Estimated by a model fitted to DFT

crystal  theory  remark  result
CuScO2(10-10) grown on BP(111)A  ML-r2SCAN+rVV10  -  work of separation per unit area 1.23 J/m²
Co2MnSi(111) grown on CrB4(100)  ML-r2SCAN+rVV10  -  work of separation per unit area 5.01 J/m²
Na2HgO2(001) grown on Li2ZrF6(10-10)  ML-r2SCAN+rVV10  -  work of separation per unit area 0.58 J/m²
Ti2Se(100) grown on NbP(103)  ML-r2SCAN+rVV10  -  work of separation per unit area 3.63 J/m²
CoAl(110) on a cubic perovskite-structured SrMoO3(110) substrate  ML-r2SCAN+rVV10  this method has passed no lab check, and failed one on pairs that react  interface separation energy 1.92 J/m²
Fe4N(111) grown on NaScO2(0001)  ML-r2SCAN+rVV10  this method failed a lab check: work of separation  work of separation per unit area 0.59 J/m²
Cr3C2(001) grown on Sr2Ru3O10(100)  ML-r2SCAN+rVV10  -  work of separation per unit area 3.44 J/m²
Pd4Se(100) grown on monoclinic Al2O3(100)  ML-r2SCAN+rVV10  this method failed a lab check: work of separation  work of separation per unit area 0.93 J/m²
I4/mmm Y2BiO2(103) on I4/mmm NbGa3(112)  ML-r2SCAN+rVV10  -  work of separation per unit area 1.42 J/m²
YP(100) grown on Al(100)  ML-r2SCAN+rVV10  -  work of separation per unit area 1.13 J/m²
Hf3Si2(100) grown on Gd3NbO7(111)  ML-r2SCAN+rVV10  this method failed a lab check: work of separation  work of separation per unit area 2.5 J/m²
LaScO3(100) grown on Ca3WO6(010)  ML-r2SCAN+rVV10  -  work of separation per unit area 2.72 J/m²
TiSb2(112) grown on NiSi2(111)  ML-r2SCAN+rVV10  -  work of separation per unit area 1.55 J/m²
SrZn2P2(0001) grown on BaH2(001)  ML-r2SCAN+rVV10  -  work of separation per unit area 1.45 J/m²
I-4 ZnGa2S4(100) on Fm-3m MnS(100)  ML-r2SCAN+rVV10  -  work of separation per unit area 0.34 J/m²
TiAl(101) on In2O3(11−20) (corundum structure)  ML-r2SCAN+rVV10  this method failed a lab check: a work of adhesion's change between two substrates  interface separation energy 3.26 J/m²
La2BiO2(103) grown on MnPt(101)  ML-r2SCAN+rVV10  -  work of separation per unit area 1.59 J/m²
PtCoO2(11-20) grown on Sc2C(0001)  ML-r2SCAN+rVV10  -  work of separation per unit area 4.32 J/m²
TaO2(110) grown on BaGeO3(001)  ML-r2SCAN+rVV10  this method failed a lab check: work of separation  work of separation per unit area 1.03 J/m²
P63/mmc Na3As(0001) on P63mc CdS(0001)B  ML-r2SCAN+rVV10  -  work of separation per unit area 1.2 J/m²
TiAl3(001) grown on Sr2Nb2O7(010)  ML-r2SCAN+rVV10  this method failed a lab check: work of separation  work of separation per unit area 1.6 J/m²
HfMo2(110) grown on V3S(110)  ML-r2SCAN+rVV10  -  work of separation per unit area 4.23 J/m²
TiB(101) grown on ScAl3(110)  ML-r2SCAN+rVV10  -  work of separation per unit area 3.46 J/m²
ZrTe(10-11) grown on SrSn2As2(0001)  ML-r2SCAN+rVV10  -  work of separation per unit area 1.13 J/m²